Q: What does ML-r2SCAN give for Zr2TiAgO in P4/mmm?
A: The Poisson ratio is 0.31.